Estimates for ideal, clean interfaces

CuAu$_{3}$ (111) covered by WC (10$\bar{1}$1) by estimated r²SCAN+rVV10 -> work of interfacial separation 3.22 J/m²
CrO$_{2}$ (100) covered by hexagonal C (0001) by estimated r²SCAN+rVV10 -> work of interfacial separation 0.5 J/m²